Q: What does ML-DFT (r2SCAN) give for MnZr$_3$Sr$_4$O$_{12}$ (I4mm)?
A: The hole mass is 2.11 m_e.

Q: What does ML-DFT (r2SCAN) give for RbReF8 (P4/nmm)?
A: The hole mass is 22.1 m_e.